These calculated values have been blurred a little, so none is exact

| Compound | Space group | Case | Functional | Result |
|---|---|---|---|---|
| θ-Al2O3 | - | Ga-on-Al substitution paired with a single N atom replacing O at nearest-neighbour distance | approximate HSE06 | binding energy for all-neutral constituents 0.59 eV |
| HfO2 | Pca21 | Ta occupying one Hf site with H at an interstitial site as its nearest neighbour | approximate HSE06 | complex binding energy, Ta_Hf(0) + H_i(-1) → Ta_Hf–H_i(-1) 0.61 eV |